ML estimates for real and hypothetical materials

| crystal | space group | theory | formation energy [eV/atom] |
|---|---|---|---|
| Ag2O5Zr2 | Pbca | ML-r2SCAN meta-GGA | -2.45 |